Estimates from a network trained on simulations

Crystal & Method & Remark & Conduction band offset E$_{c}$(second layer) − E$_{c}$(first layer) [eV] \\
\hline
InP/Cd$_{0.9375}$Mg$_{0.0625}$S$_{0.9375}$Se$_{0.0625}$, (001) orientation, at the in-plane lattice constant of In$_{0.875}$Al$_{0.125}$As & ML-HSE06 + SOC & this method failed a lab check & -0.03 \\